non-crystalline Sn–In–W–Ga–O (14.6 at.% Sn, 8.7 at.% In, 6.3 at.% W, 3.7 at.% Ga and 66.7 at.% O) by ML-r2SCAN with HSE06's shift (remark: a learned potential made the glass; this method failed a lab check) → estimated Tauc gap 3.32 eV
amorphous Sb39Te16Se45 by ML-r2SCAN with HSE06's shift (remark: a learned potential made the glass; this method failed a lab check) → estimated Tauc gap 1.08 eV
amorphous In75Mg14W11 oxide by ML-r2SCAN with HSE06's shift (remark: a learned potential made the glass; this method failed a lab check) → estimated Tauc gap 2.96 eV
amorphous Si11Sb4Nb59Se26 by ML-r2SCAN with HSE06's shift (remark: a learned potential made the glass; this method failed a lab check) → estimated Tauc gap 2.55 eV
amorphous Y61Zr18Al15Hf6 oxide by ML-r2SCAN with HSE06's shift (remark: a learned potential made the glass; this method failed a lab check) → estimated Tauc gap 5.41 eV
amorphous Bi35Sb21Ag44 by ML-r2SCAN with HSE06's shift (remark: a learned potential made the glass; this method failed a lab check) → estimated Tauc gap 0.94 eV
non-crystalline Si–B–O–N (23.3 at.% Si, 17.5 at.% B, 32 at.% O and 27.2 at.% N) by ML-r2SCAN with HSE06's shift (remark: a learned potential made the glass; this method failed a lab check) → estimated Tauc gap 5.09 eV
non-crystalline Si–P–Li–O (22.4 at.% Si, 7 at.% P, 5.6 at.% Li and 65 at.% O) by ML-r2SCAN with HSE06's shift (remark: a learned potential made the glass; this method failed a lab check) → estimated Tauc gap 7.51 eV
amorphous Al58Zr42 oxide by ML-r2SCAN with HSE06's shift (remark: a learned potential made the glass; this method failed a lab check) → estimated Tauc gap 5.43 eV
non-crystalline Si–Zn–K–B–O (21.3 at.% Si, 6.3 at.% Zn, 6.3 at.% K, 5.5 at.% B and 60.5 at.% O) by ML-r2SCAN with HSE06's shift (remark: a learned potential made the glass; this method failed a lab check) → estimated Tauc gap 5.23 eV
amorphous Ti81Zr12Ta7 oxide by ML-r2SCAN with HSE06's shift (remark: a learned potential made the glass; this method failed a lab check) → estimated Tauc gap 4.06 eV
non-crystalline GeSiSe (atomic ratio Ge:Si:Se = 41:20:39) by ML-r2SCAN with HSE06's shift (remark: a learned potential made the glass; this method failed a lab check) → estimated Tauc gap 0.93 eV